Surrogate-model predictions

| Compound | Method | Interface separation energy [J/m2] |
|---|---|---|
| Pnma GeSe(001) on F-43m SiGe(110) | ML-estimated r2SCAN+rVV10 | 1.27 |